Machine-learning estimates, not calculations

Ga₂O₃(10-11) [R-3c] with a Sn(100) [I4₁/amd] overlayer | ML-r²SCAN+rVV10 (remark: this method failed a lab check: work of separation) | work of separation: 0.86 J/m2
La₂Sn₂O₇(100) [Fd-3m] with a Mn₂Au(001) [I4/mmm] overlayer | ML-r²SCAN+rVV10 (remark: this method failed a lab check: work of separation) | work of separation: 2.65 J/m2